Surrogate-model predictions

α-Al2O3, Na atom at an interstitial site beside a Mn_Al substitution | ML-HSE06 (remark: shallow levels aren't counted) | (+2/+1) level measured from the valence band maximum 1.73 eV
SiC in F-43m, Mg atom at an interstitial site carrying total charge 0, 3C | ML-r2SCAN | migration barrier 1.83 eV
bixbyite Y2O3, Cl_i defect with one La atom in place of a host Y atom as its nearest neighbour | ML-estimated HSE06 | complex binding energy for total charge +2 0.25 eV
monoclinic ZrO2, interstitial Cu atom with an extra F atom between lattice sites as its nearest neighbour | estimated HSE06 (remark: shallow levels aren't counted) | energy of the 0/-2 transition above the valence band top 4.81 eV
ZrSiO4 in I41/amd, mobile interstitial Ge, q = +2, zircon-type | estimated HSE06 | activation energy for migration 0.6 eV
rutile GeO2, Cl_O-Lu_Ge complex | ML-predicted HSE06 (remark: shallow levels aren't counted) | +1/0 level, VBM-referenced 0.35 eV
C in Fd-3m, Ca on C's site next to interstitial Na | surrogate HSE06 (remark: shallow levels aren't counted) | energy of the +2/+1 transition above the valence band top 0.12 eV
La2O3 in P-3m1, Ag migration by the interstitial mechanism, hexagonal, charge +2 | ML-HSE06 | migration barrier 1.02 eV
alpha-GaN, complex of N in place of one Ga atom and an extra, interstitial Be atom | ML-estimated HSE06 (remark: shallow levels aren't counted) | transition level above valence band (+1/0) 2.75 eV
zinc-blende GaAs, complex of the Zr-on-Ga substitution and Ge on the Ga sublattice at nearest-neighbour separation | ML-HSE06 (remark: shallow levels aren't counted) | +2/0 level, VBM-referenced 1.33 eV
α-quartz SiO2, N on O's site next to a vacancy of Si | ML-predicted HSE06 | fixed-charge binding energy (q = +1) 4.84 eV
polar orthorhombic HfO2, Ta on Hf's site next to interstitial Cu | ML-HSE06 | association energy for Ta_Hf(+1) + Cu_i(+2) → Ta_Hf–Cu_i(+3) -0.13 eV